Q: What does ML-r2SCAN give for Rh15Ir3FeZn12V2 (#123)?
A: The imaginary relative permittivity (2nk) at 633 nm is 32.2.

Q: What does ML-r²SCAN+rVV10 give for CoNiSe4 (#10)?
A: The imaginary relative permittivity (2nk) at 633 nm is 20.9.

Q: What does ML-r2SCAN give for Hf8Cr2Ge (C2/m)?
A: The imaginary relative permittivity (2nk) at 633 nm is 23.0.

Task: estimate the ML-r2SCAN result for La5RhIn2 (Pbam).
Answer: imaginary relative permittivity (2nk) at 633 nm 17.7